ML-r2SCAN+rVV10 with HSE06 band edges predicts that a tantalum atom occupying a sulfur lattice site (TaS) in tetragonal Zn2AuInS4 (I-42m) (remark: further charges may be stable) has a transition level above valence band (0/-1) of 1.3 eV. ML-DFT-HSE06 predicts that Sn vacancy in K2Sn(SH)6 (R-3) (remark: further charges may be stable) has a transition level above valence band (0/-1) of 2.4 eV. ML-r2SCAN with HSE06 band edges predicts that a carbon atom occupying a nitrogen lattice site (CN) in orthorhombic GaAlN2 (Pmc2_1) (remark: further charges may be stable) has a transition level above valence band (0/-1) of 1.5 eV. ML-DFT-HSE06 gives interstitial aluminum (Al_i) in monoclinic Rb3Al2P3 (P2_1/m) (remark: further charges may be stable) a transition level above valence band (0/-1) of 1.9 eV. ML-DD-RSH-CAM predicts that S vacancy in PdSnS3 (C2/m) (remark: further charges may be stable) has a transition level above valence band (0/-1) of 2.0 eV. ML-DFT-HSE06 predicts that Ag vacancy in AgVCdSiTe4 (I-4) (remark: further charges may be stable) has a transition level above valence band (0/-1) of 0.1 eV. ML-r2SCAN with HSE06 band edges predicts that Fe on Zn's site in Sr2Zn2O2SeS (P3m1) (remark: further charges may be stable) has a transition level above valence band (0/-1) of 3.2 eV. ML-DD-RSH-CAM predicts that a carbon atom occupying an oxygen lattice site (CO) in monoclinic CdInLaO4 (P2/m) (remark: further charges may be stable) has a transition level above valence band (0/-1) of 3.4 eV. ML-r2SCAN with HSE06 band edges gives N on O's site in BaNbSbO6 (P-31c) (remark: further charges may be stable) a transition level above valence band (0/-1) of 2.1 eV. ML-r2SCAN with HSE06 band edges predicts that Li on Zn's site in Rb2ZnH4 (Pnma) (remark: further charges may be stable) has a transition level above valence band (0/-1) of 1.8 eV. ML-DD-RSH-CAM gives a chlorine atom occupying an oxygen lattice site (ClO) in orthorhombic Au2O(SeO3)2 (Pba2) (remark: further charges may be stable) a transition level above valence band (0/-1) of 3.0 eV. ML-r2SCAN+rVV10 with HSE06 band edges predicts that Mn on Sn's site in SnSe2 (P-3m1) (remark: further charges may be stable) has a transition level above valence band (0/-1) of 1.1 eV. ML-DFT-HSE06 gives a selenium atom occupying an iodine lattice site (SeI) in monoclinic zirconium(II) iodide (P2_1/m) (remark: further charges may be stable) a transition level above valence band (0/-1) of 0.5 eV. ML-DFT-HSE06 predicts that N on O's site in Ba4MgRe2O9 (P-3m1) (remark: further charges may be stable) has a transition level above valence band (0/-1) of 0.8 eV. ML-r2SCAN with HSE06 band edges predicts that interstitial oxygen (O_i) in rhombohedral Ca2GaSbO6 (R3) (remark: further charges may be stable) has a transition level above valence band (0/-1) of 3.1 eV. ML-r2SCAN with HSE06 band edges gives a titanium atom occupying a tantalum lattice site (TiTa) in orthorhombic TaO(AsO4) (Cmc2_1) (remark: further charges may be stable) a transition level above valence band (0/-1) of 1.3 eV. ML-r2SCAN with HSE06 band edges predicts that a potassium atom occupying a hydrogen lattice site (KH) in monoclinic CH7N3O4S (P2_1/c) (remark: further charges may be stable) has a transition level above valence band (0/-1) of 5.2 eV. ML-DFT-HSE06 gives a phosphorus atom occupying a silicon lattice site (PSi) in tetragonal AgCuZnSiTe4 (I-4) (remark: further charges may be stable) a transition level above valence band (0/-1) of 0.8 eV. ML-DFT-HSE06 gives a chlorine vacancy (VCl) in monoclinic C10H18Cl2O2 (P2_1) (remark: further charges may be stable) a transition level above valence band (0/-1) of 5.6 eV. ML-r2SCAN with HSE06 band edges gives a magnesium atom occupying a gallium lattice site (MgGa) in monoclinic BeGaOP (Cc) (remark: further charges may be stable) a transition level above valence band (0/-1) of 0.3 eV. ML-DFT-HSE06 predicts that a platinum vacancy (VPt) in monoclinic PtOI2 (C2/m) (remark: further charges may be stable) has a transition level above valence band (0/-1) of 0.4 eV. ML-r2SCAN with HSE06 band edges gives indium on the cadmium site (InCd) in orthorhombic cadmium thioindate (Cccm) (remark: further charges may be stable) a transition level above valence band (0/-1) of 2.3 eV. ML-r2SCAN with HSE06 band edges gives a lithium atom occupying a cadmium lattice site (LiCd) in orthorhombic BaCd2Pd2O7 (Pmn2_1) (remark: further charges may be stable) a transition level above valence band (0/-1) of 0.4 eV. ML-r2SCAN with HSE06 band edges gives interstitial silver (Ag_i) in monoclinic silver zinc phosphate (P2_1/c) (remark: further charges may be stable) a transition level above valence band (0/-1) of 3.0 eV.